Surrogate-model predictions

{"compound": "Ca(111)/Ti3AlN(100)", "method": "ML-r²SCAN+rVV10", "interface separation energy [J/m2]": 1.5}
{"compound": "P6/mmm YCo5(11-21) on Fm-3m Rh(111)", "method": "ML-r²SCAN+rVV10", "interface separation energy [J/m2]": 4.3}
{"compound": "SrPd5(10-10)/Zr3Ge(100)", "method": "ML-r²SCAN+rVV10", "interface separation energy [J/m2]": 4.5}
{"compound": "P-6m2 WC(11-20) on P4/mbm Nb3Si2(111)", "method": "ML-r²SCAN+rVV10", "interface separation energy [J/m2]": 4.6}
{"compound": "YGe(001)/ErSb(100)", "method": "ML-r²SCAN+rVV10", "interface separation energy [J/m2]": 1.2}
{"compound": "zinc-blende BN(110)/Li2CeN2(0001)", "method": "ML-r²SCAN+rVV10", "interface separation energy [J/m2]": 1.1}
{"compound": "Pm-3n Nb3Ge(111) on Pnma TiSi(001)", "method": "ML-r²SCAN+rVV10", "interface separation energy [J/m2]": 3.8}
{"compound": "KBr(110)/Rb2S(110)", "method": "ML-r²SCAN+rVV10", "interface separation energy [J/m2]": 0.3}
{"compound": "C2/m TaTe2(20-1) on P63/mmc Sr(0001)", "method": "ML-r²SCAN+rVV10", "interface separation energy [J/m2]": 1.6}
{"compound": "Sb2Se3(100)/CdSnAs2(100)", "method": "ML-r²SCAN+rVV10", "interface separation energy [J/m2]": 0.4}
{"compound": "TaP(001)/AlNbO4(20-1)", "method": "ML-r²SCAN+rVV10", "remark": "this method failed a lab check: work of separation", "interface separation energy [J/m2]": 1.6}
{"compound": "Y3TaO7(100)/SrN2O6(110)", "method": "ML-r²SCAN+rVV10", "interface separation energy [J/m2]": 1}
{"compound": "Pt(111)/Ti-terminated Ti3AlC2(0001) interface", "method": "ML-r²SCAN+rVV10", "remark": "this method has passed no lab check, and failed one on pairs that react", "work of interfacial separation per unit area [J/m2]": 6.1}
{"compound": "Fm-3m VH2(111) on P-3m1 ZrTe2(0001)", "method": "ML-r²SCAN+rVV10", "interface separation energy [J/m2]": 0.5}
{"compound": "PdGe(011)/SrPd5(10-10)", "method": "ML-r²SCAN+rVV10", "interface separation energy [J/m2]": 3.4}
{"compound": "ErSb(100)/Ir(111)", "method": "ML-r²SCAN+rVV10", "interface separation energy [J/m2]": 2.9}
{"compound": "ThN(110)/BaSb2O6(10-12)", "method": "ML-r²SCAN+rVV10", "remark": "this method failed a lab check: work of separation", "interface separation energy [J/m2]": 3.2}
{"compound": "Cr3C(011)/Ca3BN3(110)", "method": "ML-r²SCAN+rVV10", "remark": "this method failed a lab check: work of separation", "interface separation energy [J/m2]": 3.2}
{"compound": "NbB2(0001)/GaF3(01-12)", "method": "ML-r²SCAN+rVV10", "remark": "this method failed a lab check: work of separation", "interface separation energy [J/m2]": 2.1}
{"compound": "HfRu(100)/FeNi(001)", "method": "ML-r²SCAN+rVV10", "interface separation energy [J/m2]": 4.2}
{"compound": "HfSe2(0001)/YI3(0001)", "method": "ML-r²SCAN+rVV10", "interface separation energy [J/m2]": 0.2}
{"compound": "InOF(011)/ThSiO4(110)", "method": "ML-r²SCAN+rVV10", "interface separation energy [J/m2]": 1.5}
{"compound": "Hf(0001)/ReB2(11−20) interface", "method": "ML-r²SCAN+rVV10", "remark": "this method has passed no lab check, and failed one on pairs that react", "work of interfacial separation per unit area [J/m2]": 5.4}
{"compound": "ThNi2(10-10)/HgIn(10-14)", "method": "ML-r²SCAN+rVV10", "interface separation energy [J/m2]": 3.2}